ML-BEEF-vdW predicts that Hf$_2$N$_4$TiZr in P2/m, #10 has a formation energy of -1.88 eV per atom.

ML-r²SCAN+rVV10, quasi-harmonic to first order predicts that SrLaRh in R-3m has a mean linear thermal expansion at 300 K by r2SCAN of 12.3 10⁻⁶/K.

ML-r²SCAN+rVV10 predicts that Cl$_7$Cs$_3$Mg$_2$ in I4/mmm, #139 has a mean lattice thermal conductivity with one isotope of each element at 300 K by the Boltzmann equation in r2SCAN of 1.24 W/(m K).

ML-r2SCAN predicts that a dilute Sb dopant in body-centered cubic Nb has a heat of solution from its element of -1.06 eV.

ML-r2SCAN gives AgIn$_{12}$Sr$_4$ in Im$\bar{3}$m, #229 a bulk modulus of 41.4 GPa.

ML-r²SCAN with HSE06 band edges predicts that $\mathrm{F_{O}}$ in MgO$_2$ in Pa$\bar{3}$, #205 (remark: further charges may be stable) has a transition level above valence band (0/-1) of 2.62 eV.

ML-rev-vdW-DF2 predicts that CuHfInSTe$_2$ in Cmcm, #63 has a formation energy of -0.66 eV per atom.

ML-r2SCAN gives amorphous SiO2/HfO2 with an oxide layer of 75% Gd and 25% Ce (remark: a learned potential made the glass; this method failed a lab check; the HfO2 is largely crystalline) a threshold shift of -0.478 V.

ML-r²SCAN+rVV10 predicts that Na$_2$P$_4$SnZn$_3$ in Ibam, #72 has a predicted band gap of 0.69 eV.

ML-HSE06+SOC predicts that the GaAs$_{0.4375}$Sb$_{0.5625}$/Hg$_{0.5}$Zn$_{0.25}$Cd$_{0.25}$S$_{0.1875}$Se$_{0.8125}$ interface (substrate: InP(001)) (remark: this method failed a lab check) has an electron barrier from the first layer into the second of -0.87 eV.

an ML model of a learned potential predicts that amorphous Ge–Te–Se (34 at.% Ge, 6 at.% Te and 60 at.% Se) has a density of 4.22 g/cm³.

ML-r2SCAN gives Ag$_2$SrZn$_3$ in P6/mmm, #191 a bulk modulus of 68 GPa.

ML-r2SCAN gives amorphous Mg39Y33Si14Zr14 oxide (remark: a learned potential made the glass) a static dielectric constant of 14.5.

ML-r2SCAN gives LaN$_{10}$Ta$_2$Zr$_7$ in P1, #1 a formation energy of -1.72 eV per atom.

ML-r2SCAN gives a BeTi/amorphous zirconia stack, with 4.5 O/nm² at the interface (remark: a learned potential made the glass) a unrelaxed work of separation of 4.03 J/m².

ML-r2SCAN predicts that AlCu$_2$GaO$_4$ in R$\bar{3}$m, #166 (temperature: 300) has a mean lattice thermal conductivity with one isotope of each element at 300 K by the Boltzmann equation in r2SCAN of 40 W/(m K).